Surrogate-model predictions

According to estimated r²SCAN+rVV10, R-3m Sb2Te3(0001) on R-3 ZnTiO3(0001) has a work of separation (WoS) of 0.43 J/m².

At the estimated r²SCAN+rVV10 level, Sr(001) on Mo-ended MoB2(0001) (rhombohedral MoB2 structure) (remark: this method has passed no lab check, and failed one on pairs that react) shows an interfacial cleavage energy of 1.81 J/m².

According to estimated r²SCAN+rVV10, a film of Os (0001) [P6_3/mmc] on Mg2Sn (110) [Fm-3m] (remark: this method failed a lab check: work of separation) has a work of separation (WoS) of 2.78 J/m².

At the estimated r²SCAN+rVV10 level, a film of Hf2Si (101) [I4/mcm] on TiAl3 (112) [I4/mmm] shows a work of separation (WoS) of 3.1 J/m².

At the estimated r²SCAN+rVV10 level, Pm-3m HoTl(100) on Fd-3m YIr2(111) shows a work of separation (WoS) of 3.75 J/m².

At the estimated r²SCAN+rVV10 level, the interface between Pt3Sn (111) and Ta2C (0001) (anti-CdI2 type) (remark: this method has passed no lab check, and failed one on pairs that react) shows an interfacial cleavage energy of 4.91 J/m².

According to estimated r²SCAN+rVV10, Amm2 KNbO3(100) on R-3m NaTmS2(10-14) has a work of separation (WoS) of 0.46 J/m².

According to estimated r²SCAN+rVV10, a film of V3Sb (111) [Pm-3n] on CaH2 (001) [Pnma] (remark: this method failed a lab check: work of separation) has a work of separation (WoS) of 2.02 J/m².

According to estimated r²SCAN+rVV10, a film of NdOCl (001) [P4/nmm] on MgO (100) [Fm-3m] has a work of separation (WoS) of 0.36 J/m².

According to estimated r²SCAN+rVV10, a film of HfIr3 (100) [Pm-3m] on Ti5Te4 (100) [I4/m] has a work of separation (WoS) of 2.76 J/m².

According to estimated r²SCAN+rVV10, P21/c MoO2(10-1) on R-3c Ti2O3(01-12) has a work of separation (WoS) of 2.73 J/m².

According to estimated r²SCAN+rVV10, P4/mbm Hf3Si2(100) on Pbcn W2C(101) has a work of separation (WoS) of 4.72 J/m².

At the estimated r²SCAN+rVV10 level, a film of ThNi2 (0001) [P6/mmm] on Ru2Si (100) [Pnma] shows a work of separation (WoS) of 5.69 J/m².

According to estimated r²SCAN+rVV10, the interface between RuAl (110) and WSi2 (101) (molybdenum disilicide type) (remark: this method has passed no lab check, and failed one on pairs that react) has an interfacial cleavage energy of 4.03 J/m².

According to estimated r²SCAN+rVV10, a film of Nb3Te (100) [Pm-3n] on AlP (110) [F-43m] (remark: this method failed a lab check: work of separation) has a work of separation (WoS) of 2.13 J/m².

At the estimated r²SCAN+rVV10 level, a film of BP (110) [F-43m] on RbNdSe2 (10-14) [R-3m] shows a work of separation (WoS) of 0.58 J/m².